Source of all values: a machine-learned model estimating the named method's output, not calculations or measurements. Some random noise has been added.

At the ML-estimated r2SCAN+rVV10 level, the relaxed film-substrate work of separation for the Au(111)/TiSi(001) (FeB structure) interface with 4.2e14 H atoms per square centimetre (remark: this method has passed no lab check, and failed one on pairs that react) is about 2.4 J/m².
Based on ML-estimated r2SCAN, the relaxed work of adhesion for the Pt(111)/rutile-type SnO2(110) boundary decorated with H impurities at 3.1e14 cm⁻² (remark: not checked against measurements) is estimated at 0.8 J/m2.
The ML-estimated r2SCAN+rVV10 work of adhesion (energy per area to part the interface into relaxed surfaces, leaving the impurity where the energy is lower) for Au(001) on IrSi(011) (MnP structure) with F at 8.5 atoms per nm² trapped beneath the film (remark: this method has passed no lab check, and failed one on pairs that react) is 0.2 J/m2.
The separation energy per unit area (after relaxation, impurity kept on the side that minimizes the energy) for Ag(001) bonded to CuAl2-type Ta2B(101) with a sheet density of 1.1e15 N atoms per cm² in between (remark: this method has passed no lab check, and failed one on pairs that react), according to ML-estimated r2SCAN+rVV10, is 1.4 J/m2.
In the case of the Al(001)-on-β-gallia-type Ga2O3(010) interface carrying F at a dose of 5.8e14 cm^-2 (remark: this method failed a lab check: a work of adhesion's change between two substrates), the relaxed adhesion energy (work per area to split the interface, minimized over which surface keeps the impurity) from ML-estimated r2SCAN+rVV10 is about 2.3 J/m².
The interfacial work of separation that ML-estimated r2SCAN+rVV10 assigns to Bi(0001) on MnP-type NiGe(011) with S at an areal density of 4.2 nm^-2 trapped beneath the film (remark: this method has passed no lab check, and failed one on pairs that react) is 0.88 J/m2.
The ML-estimated r2SCAN prediction for the relaxed separation work of a film of Fe(110) on Sn-ended 211 MAX-type Zr2SnC(0001) with 7.3 atoms of N per square nanometre at the interface (remark: not checked against measurements) is 1.0 J/m².
This section concerns Pd(001)/PtCoO2(11-20) (delafossite structure) with 13.9 Mn atoms per square nanometre between film and substrate (remark: not checked against measurements), whose work of separation after relaxation in ML-estimated r2SCAN is about 3.73 J/m².
Q: What is the ML-estimated r2SCAN work of adhesion (energy per area to part the interface into relaxed surfaces, leaving the impurity where the energy is lower) for α-cristobalite-type SiO2(101) coated with W(110), with B at 9.8 atoms per nm² at the boundary (remark: not checked against measurements)? A: 0.1 J/m².
Entry for the NiAl(110)/rock salt-type TaN(110) interface with 7.3e14 atoms/cm² of Mn (remark: not checked against measurements): ML-estimated r2SCAN interfacial work of separation = about 3.7 J/m².
Note that the ML-estimated r2SCAN+rVV10 relaxed work of separation (impurity left on the energetically preferred surface) for Sn(100) in contact with LiF(001) (rock salt structure) across an interface containing F at a dose of 9.9e14 cm^-2 (remark: this method failed a lab check: a work of adhesion's change between two substrates) is 0.6 J/m2.
